ML estimates for possibly hypothetical materials (not calculations)

ML-r2SCAN+rVV10 with HSE06 band edges gives Li₂Se(110) [Fm3̄m]/LaTaO₄(100) [P2₁/c] a valence band offset of Li₂Se with respect to LaTaO₄ of 2.44 eV.
ML-r2SCAN+rVV10 with HSE06 band edges gives LiH(100) [Fm3̄m]/BiOCl(001) [P4/nmm] a valence band offset of LiH with respect to BiOCl of 3.10 eV.